# Values estimated by a neural network for known or invented materials

PtAsP (P21/c) was studied in ML-r2SCAN, where its longitudinal speed of sound equals 5.50 km/s.
Within ML-r2SCAN, TiThMn2 (Fm-3m) is found to have a longitudinal speed of sound of 3.50 km/s.
Within ML-r2SCAN, Cu2Pd3Pt (R-3m) is found to have a longitudinal speed of sound of 4.64 km/s.
Within ML-r2SCAN, PdMnSb (F-43m, #216) is found to have a longitudinal speed of sound of 4.24 km/s.
Within ML-r2SCAN, Al8Zn3Mg3 (Immm, #71) is found to have a longitudinal speed of sound of 5.49 km/s.
Within ML-r2SCAN, SnHfPd2 (P4/mmm, #123) is found to have a longitudinal speed of sound of 4.10 km/s.
Zr3Y6Se2S4N6 (P2_12_12_1, #19) was studied in ML-r2SCAN, where its longitudinal speed of sound equals 6.00 km/s.
Within ML-r2SCAN, ZnTlLa2Ac2Ge4 (Amm2, #38) is found to have a longitudinal speed of sound of 3.80 km/s.
Within ML-r2SCAN+rVV10, SbSI (Pnma) is found to have a longitudinal speed of sound of 2.70 km/s.
Within ML-r2SCAN, Ti4Nb2V2Ge3Ru (F222, #22) is found to have a longitudinal speed of sound of 6.24 km/s.
Within ML-r2SCAN+rVV10, C14Ag12N2O6Cd (C2/c) is found to have a longitudinal speed of sound of 3.78 km/s.
Within ML-r2SCAN, IrSb2O6 (Pmna, #53) is found to have a longitudinal speed of sound of 5.15 km/s.
Ti2Zr6CaAsS4 (P3m1, #156) was studied in ML-r2SCAN, where its longitudinal speed of sound equals 5.96 km/s.
Within ML-r2SCAN, MoTh3B7 (Pmma, #51) is found to have a longitudinal speed of sound of 6.18 km/s.
MgTi2Co2 (P4/mbm) was studied in ML-r2SCAN, where its longitudinal speed of sound equals 5.91 km/s.
Within ML-r2SCAN, Hf2ScAs3Pd3 (P-3m1) is found to have a longitudinal speed of sound of 4.54 km/s.
Within ML-r2SCAN, Ti5Al9In6Ir20 (C2/m) is found to have a longitudinal speed of sound of 5.00 km/s.
Within ML-r2SCAN, spinel Co2NiS4 is found to have a longitudinal speed of sound of 6.35 km/s.
Sb2Se6O21 (P-1) was studied in ML-r2SCAN+rVV10, where its longitudinal speed of sound equals 3.46 km/s.
PtMgCl6 (P312, #149) was studied in ML-r2SCAN, where its longitudinal speed of sound equals 3.01 km/s.
Within ML-r2SCAN, Zr4SiGa12 (Im-3m, #229) is found to have a longitudinal speed of sound of 4.79 km/s.
Within ML-r2SCAN, MoAgCr4Sc (C2/m, #12) is found to have a longitudinal speed of sound of 5.05 km/s.
Within ML-r2SCAN, Zn2PdMg3Sc3 (P-62m, #189) is found to have a longitudinal speed of sound of 5.13 km/s.
Within ML-r2SCAN, Y3Se4In2 (C2/m, #12) is found to have a longitudinal speed of sound of 3.76 km/s.
Within ML-r2SCAN, Al5Pt2Ca (Immm, #71) is found to have a longitudinal speed of sound of 5.05 km/s.
La2AlIn5 (I4/mmm) was studied in ML-r2SCAN, where its longitudinal speed of sound equals 3.82 km/s.
Within ML-r2SCAN, PdCaAsO6 (P312, #149) is found to have a longitudinal speed of sound of 6.28 km/s.
Within ML-r2SCAN, Co4Pt3Ga (P4/mmm) is found to have a longitudinal speed of sound of 4.71 km/s.
Within ML-r2SCAN, PdCoZn2 (P4/mmm, #123) is found to have a longitudinal speed of sound of 4.93 km/s.
Within ML-r2SCAN+rVV10, C14H12As2O6Zn (C2/c, #15) is found to have a longitudinal speed of sound of 3.52 km/s.
Within ML-r2SCAN, AuRhLa2 (Amm2, #38) is found to have a longitudinal speed of sound of 3.24 km/s.
Within ML-r2SCAN, Al3Ru9B8 (I4/mcm, #140) is found to have a longitudinal speed of sound of 7.46 km/s.